ML-r²SCAN with hybrid band edges predicts that a film of amorphous Pr<sub>0.7</sub>Sr<sub>0.3</sub>O<sub>0.82</sub>N<sub>0.35</sub> on InGaAs<sub>2</sub> (remark: a learned potential made the glass; this method failed a lab check; 4f levels left out) has an electron barrier of 1.39 eV.
ML-DFT (r2SCAN) gives LuFe6Re2SiGe2 (space group C2) an estimated band gap of 0.00 eV.
ML-r²SCAN+rVV10 predicts that NaBF<sub>4</sub> (space group P4/nmm) has a formation energy of -3.20 eV per atom.
ML-r²SCAN+rVV10 with HSE06 band edges gives cubic Na<sub>2</sub>Se (111) on trigonal CaI<sub>2</sub> (0001) a valence offset (film less substrate) of 2.40 eV.
ML-DFT (r2SCAN) predicts that a (010)-oriented surface of Y<sub>6</sub>Sn<sub>2</sub>SbTe<sub>3</sub> (space group C2/m) has a work function of 3.57 eV.
ML-DFT (r2SCAN) gives the (101) surface of SrPd4SbP2 (space group P4/mmm) a surface energy of 0.82 J/m².
ML-r²SCAN+U and HSE06 predicts that CsNiPdF<sub>6</sub> (space group C2) has a static dielectric constant of 5.32.
ML-DFT (r2SCAN) gives KHf<sub>5</sub>S<sub>8</sub> (space group C2/m) an estimated band gap of 0.00 eV.
ML-r²SCAN and r²SCAN+rVV10 gives ZnIn<sub>2</sub>Te<sub>4</sub> (space group P2<sub>1</sub>2<sub>1</sub>2<sub>1</sub>) an electronic permittivity of 8.8.
an ML model of a dielectric-dependent hybrid + spin-orbit coupling gives the interface of PbTiO<sub>3</sub> with La<sub>0.5</sub>Y<sub>0.5</sub>Al<sub>0.25</sub>Sc<sub>0.75</sub>O<sub>3</sub>, strained to CaZrO<sub>3</sub> (001) (remark: this method failed a lab check) a hole barrier from the first layer into the second of 1.14 eV.
ML-r²SCAN+rVV10 predicts that NbS<sub>2</sub>/single-layer ZrS<sub>3</sub> has a unrelaxed work of separation of 0.28 J/m².
ML-r²SCAN+rVV10 with HSE06 band edges gives V (110) on top of SiO<sub>2</sub> (001) (α-cristobalite structure) an electron barrier of 2.88 eV.
ML-r²SCAN+rVV10 gives orthorhombic Ir<sub>3</sub>Si<sub>4</sub> (100) on zinc-blende BN (110) (remark: this method failed a lab check) a work of separation of 1.46 J/m².
an ML model of the study of a defect (r²SCAN, against HSE06's band edges) predicts that interstitial Cl in BiScO4 (space group P-4) (remark: further charges may be stable) has a defect's formation energy in mid-gap, under the growth that favours it of 3.40 eV.
ML-r²SCAN+rVV10 gives the phosphorus–antimony anti-site defect pair in Ga<sub>4</sub>Sb<sub>3</sub>P (space group P-43m) (charge: 0) an energy to exchange two nearby atoms of -0.16 eV.
ML-DFT (LDA) predicts that Mn<sub>3</sub>Co<sub>3</sub>Ni<sub>12</sub>Sb<sub>12</sub>As<sub>2</sub> (space group I4/m) has a formation energy of -0.18 eV per atom.
ML-r²SCAN+D3 predicts that amorphous Si47Al9Se44 (remark: a learned potential made the glass) has an estimated gap without tail states of 1.91 eV.
ML-HSE06 + spin-orbit coupling gives the interface of Al<sub>0.5625</sub>Ga<sub>0.4375</sub>As<sub>0.9375</sub>P<sub>0.0625</sub> with Al<sub>0.625</sub>Ga<sub>0.375</sub>As<sub>0.75</sub>P<sub>0.25</sub>, strained to GaAs (001) (remark: this method failed a lab check) an electron barrier from the first layer into the second of -0.14 eV.
ML-DFT (r2SCAN) gives CuBe<sub>2</sub>AlS<sub>4</sub> (space group Cm) an electronic permittivity by r2SCAN of 5.58.
ML-DFT (r2SCAN) predicts that Hf<sub>5</sub>Nb (space group Cm) has an estimated band gap of 0.00 eV.
ML-hybrid DFT (HSE06) gives a Sr<sub>Ge</sub> center in SrSnGe<sub>4</sub>Se<sub>6</sub>S<sub>6</sub> (space group I-42m) (remark: further charges may be stable) a transition level above valence band (+1/0) of 0.58 eV.
ML-DFT (r2SCAN) gives the amorphous SiO<sub>2</sub>/HfO<sub>2</sub> interface modified by an oxide layer of 75 at.% Be and 25 at.% Li on a cation basis (remark: a learned potential made the glass; this method failed a lab check; the HfO2 is largely crystalline) a threshold shift of -0.226 V.
ML-r²SCAN+rVV10 gives a (120)-oriented surface of BaPuS<sub>3</sub> (space group Pnma) a surface energy of 0.70 J/m².
ML-DFT (PBEsol) gives Al<sub>3</sub>BC<sub>3</sub> (space group Pnma) an estimated band gap of 1.60 eV.
ML-RPBE gives a (110)-oriented surface of TiFeCuAl (space group F-43m) an adsorption energy of H by RPBE of -0.71 eV.
ML-r²SCAN+rVV10 predicts that a (111)-oriented surface of thiospinel MgCr<sub>2</sub>S<sub>4</sub> has a surface energy of 1.24 J/m².
ML-DFT (r2SCAN) predicts that amorphous La35Ta33Si32 oxynitride with 8% N (remark: a learned potential made the glass) has a formation energy of -3.08 eV/atom.
ML-r²SCAN+rVV10 gives Ag<sub>2</sub>SnCl<sub>4</sub> (space group I4/mmm) a hole mass of 0.54 m_e.
an ML model of the study of a defect (r²SCAN, against HSE06's band edges) predicts that a Ni<sub>H</sub> center in C<sub>9</sub>H<sub>23</sub>N<sub>3</sub>Si (space group P-1) (remark: further charges may be stable) has a defect's formation energy in mid-gap, under the growth that favours it of 2.60 eV.
ML-hybrid DFT (HSE06) predicts that the (221) surface of Nd4Y8H9S9N3 (space group P42/mmc) (from the bulk band edges) (remark: 4f levels left out) has an ionization potential of 5.02 eV.
ML-r²SCAN+rVV10 on a learned potential's paths gives interstitial Te diffusion in PrAl4TlZn2Te10 (space group I-4, #82) (path: the easiest) a migration barrier of 0.57 eV.
ML-DFT (r2SCAN) gives Ir-doped Au at 400 K a free energy of segregation to grain boundaries of -0.07 eV.